Learned estimates of DFT results (not first-principles results):

ML-r²SCAN+rVV10 with HSE06 band edges gives the In₂Si₂O₇(110)/Ba₂ZrO₄(001) interface a valence offset (film less substrate) of -1.16 eV.